Calculated results with some random noise added

m-hafnium oxide, nearest-neighbor Sr(Hf)–Zr(Hf) pair by approximate HSE (remark: the host may rearrange around Sr_Hf(0)) -> binding energy (positive if they attract) (Sr_Hf(0) + Zr_Hf(0) → Sr_Hf–Zr_Hf(0)) -0.68 eV